Learned estimates of DFT results for known or invented materials

Calculations on Al3Ir4P4 [Immm] with ML-r2SCAN yield an enthalpy of formation of -0.6 eV atom⁻¹.
Calculations on MgGaSn [F-43m] with ML-PBEsol with spin–orbit coupling yield an intrinsic resistivity at 300 K of 14 μΩ·cm.
With ML-r2SCAN with HSE06 band edges, we obtain for germanium on the silicon site (Ge_Si) in SiC [P63mc, No. 186] (remark: further charges may be stable) an E(0/−) - E_VBM of 3.6 eV.
With ML-r2SCAN, we obtain for CaPdAsO6 [I4/mmm] an enthalpy of formation of -1.3 eV atom⁻¹.